Properties predicted by machine learning for possibly hypothetical materials:

[ML-r2SCAN+U] Rb2Li3FeO4 in P21/c (remark: without LO-TO splitting): highest-frequency Γ mode without LO–TO splitting = 687 cm-1